ML estimates (not first-principles results).

TlPbDyBr6 (P-31c, #163)
functional: ML-r²SCAN+rVV10 shifted to the HSE06 gap
efficiency of an ideal solar cell 0.5 μm thick by direct absorption: 0.0 %

CsTlSeS (P3m1)
functional: ML-r²SCAN+rVV10 shifted to the HSE06 gap
efficiency of an ideal solar cell 0.5 μm thick by direct absorption: 24.8 %

RbHS2O6F2 (C2/c, #15)
functional: ML-r²SCAN shifted to the HSE06 gap
efficiency of an ideal solar cell 0.5 μm thick by direct absorption: 0.0 %

La4Zn3O9 (Pnma)
functional: ML-r²SCAN shifted to the HSE06 gap
efficiency of an ideal solar cell 0.5 μm thick by direct absorption: 0.3 %

Pt26H36CoN2O14 (P-1, #2)
functional: ML-r²SCAN+rVV10 shifted to the HSE06 gap
efficiency of an ideal solar cell 0.5 μm thick by direct absorption: 18.3 %

Na2CuSi2O6 (C2/m, #12)
functional: ML-r²SCAN shifted to the HSE06 gap
efficiency of an ideal solar cell 0.5 μm thick by direct absorption: 0.0 %

Na2TlCrF8 (Cmmm, #65)
functional: ML-r²SCAN+U shifted to the HSE06 gap
efficiency of an ideal solar cell 0.5 μm thick by direct absorption: 0.0 %

SrTiN2 (P4/nmm, #129)
functional: ML-r²SCAN+rVV10 shifted to the HSE06 gap
efficiency of an ideal solar cell 0.5 μm thick by direct absorption: 23.4 %

Sr8Cu2P4N2O17 (P-1, #2)
functional: ML-r²SCAN shifted to the HSE06 gap
efficiency of an ideal solar cell 0.5 μm thick by direct absorption: 0.4 %

Cs2ThIn7BrCl14 (P-1, #2)
functional: ML-r²SCAN+rVV10 shifted to the HSE06 gap
efficiency of an ideal solar cell 0.5 μm thick by direct absorption: 3.1 %

CsBiBe2Cl8 (R-3, #148)
functional: ML-r²SCAN+rVV10 shifted to the HSE06 gap
efficiency of an ideal solar cell 0.5 μm thick by direct absorption: 0.0 %

F12H8MnN8 (P21)
functional: ML-r²SCAN+rVV10 shifted to the HSE06 gap
efficiency of an ideal solar cell 0.5 μm thick by direct absorption: 0.1 %